Values estimated by a neural network for materials that may not exist (not calculations):

[ML-DFT-r2SCAN] cubic Nb-Ni-Ga compound Nb3Ni6Ga2 in Im-3m, No. 229: cell volume per atom = 13 Å3/atom
[ML-DFT-r2SCAN] Rb2Zr2Nb5O10 in I4/mmm, neutral Nb vacancy, Nb-rich: change in net magnetisation = 0.0 μB
[ML-DFT-r2SCAN] tetragonal Y-Ca-Al-In compound YCa2Al2In2 in I4/mmm, No. 139: absorptive part of the interband relative permittivity at 0.5 eV = 32
[ML-DFT-r2SCAN] V3Cr3Ge2 in R32: ρλ product along the best axis = 17 ×10⁻¹⁶ Ω m²
[ML-r2SCAN+U] monoclinic Mg2Ni2RhO6 (magnesium nickel rhodium oxide) in C2/m, No. 12: absorptive part of the interband relative permittivity at 0.75 eV = 6
[ML-DFT-r2SCAN] trigonal Al1 Au2 Bi1 Ca15 Ni27 in P-3m1, No. 164: R(633 nm) = 57 %
[ML-DFT-r2SCAN] orthorhombic Ba-Pd-In compound Ba3Pd3In8 in Immm, No. 71: −ε′/ε″ (633 nm) = 0.1
[ML-r2SCAN shifted to the HSE06 gap] Na2La2GeS4O18 in C2/m: Abbe number (νd) = 72
[ML-DFT-r2SCAN] rhombohedral Mg2CrAl3S8 (magnesium chromium aluminum sulfide) in R-3m, No. 166: longitudinal sound velocity = 7.2 km s⁻¹
[ML-r2SCAN+rVV10] rhombohedral La8IrPt3Te4 (lanthanum iridium platinum telluride) in R-3m, No. 166: lowest plasmon excitation energy = 12 eV
[ML-r2SCAN+rVV10] monoclinic O6 P4 S1 in P21/c, No. 14: E-modulus = 20 GPa
[ML-r2SCAN and r2SCAN+rVV10] rhombohedral As4 La1 Sr4 Te4 Y3 in R3m, No. 160: double refraction = 0.16